Estimates, from a fitted model

Columns: ML-estimated θ_D [K]; ML-estimated thermal conductivity [W m⁻¹ K⁻¹]; ML-estimated atomic volume [Å³]; ML-estimated highest optical phonon frequency [cm⁻¹]
Ca2Tl2Se5 (Pnma) 180 0.65 27.8 239
BaPtCrFeNi 200 3.60 18.99 261
Li<sub>3</sub>Al 410 29.7 17.57 404
Ca2Re3Si5 350 6.7 17.33 472
Sr2Mn3P2O2 310 2.89 16.73 480
MgPtGe 250 21.4 16.65 284
Li<sub>0.88</sub>Nb<sub>3</sub>O<sub>0.61</sub>Br<sub>3.39</sub> 210 1.14 21.7 592
LiFe0.3Mn0.7PO4 550 2.55 10.85 1159
SiFe<sub>2</sub>Rh 400 22.3 12.07 312
MnPd5 290 40.2 14.88 218
YPAg (P-62m, hexagonal) 320 1.99 19.85 276
KEu3Pb5 130 5.9 33.3 138
Sr5Al4Bi5 190 1.50 31.7 318
LiMn<sub>2</sub> (Fd-3m, cubic) 400 13.6 14.15 370
PtS<sub>1.05</sub>Sn<sub>0.95</sub> 310 6.5 18.99 335
Ce3Sb4Ir3 250 2.28 22.9 216